{"compound": "Ti3O3N2", "space_group": "Cmcm", "method": "ML-DD-r2SCANH", "estimated energy band gap [eV]": 2.85}
{"compound": "Cr3Ge on top of N-terminated diamond(111)", "method": "ML-r2SCAN", "specific interfacial energy [J/m2]": 4.37}